Estimates for ideal, clean interfaces

{"compound": "Pnma PtSi(101) on I-42d CdSiAs2(110)", "method": "ML-r²SCAN+rVV10", "remark": "this method failed a lab check: work of separation", "work of separation [J/m²]": 1.68}
{"compound": "PdCoO2(0001) (R-3m) on top of CuAu3(111) (Pm-3m)", "method": "ML-r²SCAN+rVV10", "work of separation [J/m²]": 3.84}
{"compound": "Sr(10-11) (P6_3/mmc) on top of Fe3Si(110) (Fm-3m)", "method": "ML-r²SCAN+rVV10", "work of separation [J/m²]": 1.79}
{"compound": "Pmmn Cu3Al(021) on I-42d AgAlS2(110)", "method": "ML-r²SCAN+rVV10", "remark": "this method failed a lab check: work of separation", "work of separation [J/m²]": 1.43}
{"compound": "SrTiN2(001) (P4/nmm) on top of LaCuOS(001) (P4/nmm)", "method": "ML-r²SCAN+rVV10", "work of separation [J/m²]": 2.18}
{"compound": "Cs2SnCl6(111) (Fm-3m) on top of Ag2GeS3(100) (Cmc2_1)", "method": "ML-r²SCAN+rVV10", "work of separation [J/m²]": 0.24}
{"compound": "F-43m CuBr(110) on Immm Na2PtO2(001)", "method": "ML-r²SCAN+rVV10", "work of separation [J/m²]": 0.4}
{"compound": "Pm-3n V3Sn(110) on Pm-3m Pd3Sn(111)", "method": "ML-r²SCAN+rVV10", "work of separation [J/m²]": 4.03}
{"compound": "Pt3Ge(101) (I4/mcm) on top of TbMg(110) (Pm-3m)", "method": "ML-r²SCAN+rVV10", "work of separation [J/m²]": 3.63}
{"compound": "ZrSi2(010) (Cmcm) on top of Yb(100) (Fm-3m)", "method": "ML-r²SCAN+rVV10", "work of separation [J/m²]": 2.85}
{"compound": "TaB2(10-11) (P6/mmm) on top of MoP(10-11) (P-6m2)", "method": "ML-r²SCAN+rVV10", "work of separation [J/m²]": 4.03}
{"compound": "PrHg(110) (Pm-3m) on top of Ge2ON2(110) (Cmc2_1)", "method": "ML-r²SCAN+rVV10", "remark": "this method failed a lab check: work of separation", "work of separation [J/m²]": 2.44}